CaAu$_6$Sb$_2$ (space group C2/m, no. 12) was studied in ML-r2SCAN, where its plasma frequency equals 4.5 eV.
Within ML-r²SCAN+U, CaMn2O4 (space group Fddd) is found to have a modulus of rigidity (G) of 48 GPa.
Li$_3$AgP$_2$Nb$_2$O$_{12}$(100) surface (space group Pn$\bar{3}$, no. 201) was studied in ML-r2SCAN, where its ionization potential equals 6.0 eV.
Within ML-r²SCAN with HSE06 band edges, a native O interstitial in alpha-BaTi(PO$_4$)$_2$ (remark: further charges may be stable) is found to have a (+/0) CTL above the VBM of 1.8 eV.
Within ML-r2SCAN, MnW$_2$O$_8$(110) surface (space group C2/c, no. 15) is found to have an ionization potential of 9.0 eV.
Within ML-HSE06 on a learned potential's paths, Mg vacancy migration in MgIn$_2$PtO$_6$ (space group R3, no. 146) (ion charge: 2, path: the easiest) is found to have a migration barrier of 3.2 eV.
Within ML-r²SCAN+rVV10 with HSE06 band edges, C on Se's site in As2Se2S (space group C2/m) (in the growth that favours it most) (remark: further charges may be stable) is found to have a ΔH$_f$ (E$_F$ = E$_{VBM}$ + E$_g$/2) of 3.1 eV.
Within ML-r²SCAN+rVV10, amorphous Ti$_{0.48}$Ba$_{0.28}$Si$_{0.18}$Zr$_{0.06}$O$_{1.72}$ (remark: a learned potential made the glass) is found to have a Young's modulus E of 73 GPa.